Rough figures, taken from calculations and perturbed at random

{"formula": "diamond-cubic Ge", "sg": "Fd3̄m", "case": "Oᵢ–Ga_Ge pair", "xc": "approximate hybrid DFT (HSE06)", "binding energy (positive if they attract) (Fermi level at the conduction band's bottom) [eV]": -0.01}
{"formula": "diamond (C)", "case": "Cᵢ–As_C pair", "xc": "approximate hybrid DFT (HSE06)", "binding energy (positive if they attract) (As_C(+1) + C_i(-1) → As_C–C_i(0)) [eV]": 4.02}
{"formula": "tetragonal rutile SnO₂", "case": "Hᵢ–V_O pair", "xc": "approximate hybrid DFT (HSE06)", "remark": "the atom fills the vacancy", "transition level above valence band (+3/+1) [eV]": 1.62}
{"formula": "Cu₂O", "sg": "Pn3̄m", "case": "interstitial Al (Alᵢ) diffusion, cuprite, q=+3", "xc": "approximate DFT (r2SCAN)", "remark": "r2SCAN's barrier changed by +0.39 eV from the smaller supercell to the larger, so it may not be converged in the cell's size; The lowest form's or the saddle's largest moves, in the smaller cell and then in HSE06, add up to over 0.8 Å, so HSE06's value is less sure", "migration barrier (in all three dimensions) [eV]": 1}